Surrogate-model predictions for possibly hypothetical materials:

Compound  Functional  Remark  Work of separation [J m-2]
BaSiF6(11-20)/InN(10-10)  ML-r2SCAN+rVV10  this method failed a lab check  0.55
P-421m BaS3(101) on Fd-3m Ge(100), fit 2  ML-r2SCAN+rVV10  this method failed a lab check  0.90
HfSiO4(100)/Hg2RuO4(010) (Imma) [spinel (110)]  ML-r2SCAN+rVV10  this method failed a lab check  1.29
Gd2BiO2(001)/CaMg2Bi2(0001)  ML-r2SCAN+rVV10  this method failed a lab check  1.44
Immm Sr2PdO3(001) on P-3m1 Ac2O3(0001)  ML-r2SCAN+rVV10  this method failed a lab check  0.90
TmTl(110)/rhombohedral MoS2(0001)  ML-r2SCAN+rVV10  this method failed a lab check  1.00
NbIr3(111)/SnO2(101)  ML-r2SCAN+rVV10  this method failed a lab check  3.13
NbTe2(10-1)/ZnGa2S4(100)  ML-r2SCAN+rVV10  this method failed a lab check  0.17
I4/mcm Nb5Si3(101) on P3121 AlPO4(10-10)  ML-r2SCAN+rVV10  this method failed a lab check  1.14
RbAlF4(100)/VRh3(100)  ML-r2SCAN+rVV10  this method failed a lab check  0.89
P4/mbm Mo3B2(201) on P63/mmc WSe2(0001)  ML-r2SCAN+rVV10  this method failed a lab check  0.94
Fm-3m Rh(110) on F-43m ScPtSb(110)  ML-r2SCAN+rVV10  this method failed a lab check  3.56